To the reader: each result here is what a machine-learned model estimates the named functional would give, not a calculation or measurement. Some random noise has been added.

The entry for Bi on As's site next to interstitial Na in cubic BAs (F-43m) records the estimated DFT-HSE06 binding energy of the complex (> 0 is attractive) for neutral pair from neutral constituents as 0.4 eV.
Modelling the Pt–Ru complex (Pt(i)–Ru(i)) in zincblende zinc telluride with estimated DFT-HSE06, one finds that the complex binding energy (neutral pair from neutral constituents, positive if bound) is about 1.18 eV.
For the interface between Au(111) and B-terminated TiB2(0001) containing an amount of C equivalent to 0.14 ML (remark: not checked against measurements), the estimated DFT-r2SCAN relaxed work of separation is 1.9 J m⁻².
Estimated DFT-r2SCAN | a single S interstitial sitting between the La film and the Si(111) surface (remark: an idealized interface) | dopant segregation energy (best interface site relative to the semiconductor interior, negative if the interface is preferred) | about -4.7 eV
The table lists the estimated DFT-r2SCAN interfacial segregation energy for the Mo3P/Si(111) interface with interstitial Hf (remark: an idealized interface) as -2.4 eV.
With the estimated DFT-HSE06 functional, the binding energy of the complex (> 0 is attractive) for neutral pair from neutral constituents for the (C_S + P_S) complex in zinc-blende ZnS (F-43m) works out to 0.8 eV.
Estimated DFT-r2SCAN puts the segregation energy (minimum dopant energy over interface sites minus its energy within the semiconductor) for the Zn-on-Si substitution at the interface that Si(001) forms with a-Ho2Si2O7 (remark: an idealized interface; a learned potential made the glass) at -0.6 eV.
The entry for the Ba(110)/MgSiN2(100) junction incorporating N at an areal density of 3.1 nm^-2 (remark: this method failed its lab check) records the estimated r2SCAN+rVV10 relaxed work of separation (impurity left on the energetically preferred surface) as 1.83 J m⁻².
Next is the Ti_Mo–P_S pair in 2H-MoS2, where estimated DFT-HSE06 puts the complex binding energy (neutral pair from neutral constituents, positive means attraction) at -0.02 eV.
Question: For an overlayer of Tl(0001) on BaWO4(001) with 6.3e14 P atoms per square centimetre at the buried interface (remark: this method failed a lab check: a work of adhesion's change between two substrates), what is the work of separation in estimated r2SCAN+rVV10? Answer: about 0.3 J m⁻².
Within the estimated DFT-HSE06 approximation, the binding energy for a single Sr atom replacing Mo immediately neighbouring the C-on-Se substitution in MoSe2 monolayer (remark: all defects neutral) takes the value 1.4 eV.
The relaxed interfacial work of separation obtained with estimated DFT-r2SCAN for Ta(110)/Ti2N(111) with 8.6e14 atoms/cm² of N between film and substrate (remark: not checked against measurements) is about 2.8 J m⁻².
At the estimated DFT-HSE06 level, the binding energy (neutral pair from neutral constituents, > 0 is attractive) for the Ge_Si–Coᵢ complex in silicon-I is about 0.2 eV.
